Surrogate-model predictions for real and hypothetical materials (not simulated directly).

ML-r²SCAN+rVV10 gives an InGaP2(112) (P-4m2) [zincblende (110)]/Ag2BaS2(0001) (P-3m1) junction (remark: this method failed a lab check) an ideal work of separation (W_sep) of 0.75 J m-2.
ML-r²SCAN+rVV10 gives a ZnTe(110) (F-43m)/SrIn2O4(001) (Pnma) junction (remark: this method failed a lab check) an ideal work of separation (W_sep) of 0.68 J m-2.